Learned estimates of DFT results for possibly hypothetical materials (not calculations).

When tetragonal W5Si3(110) on a tetragonal BaCu2O2(100) substrate is calculated with ML-r2SCAN+rVV10 with HSE06 band edges (remark: this method failed a lab check), the n-type barrier height is 0.85 eV.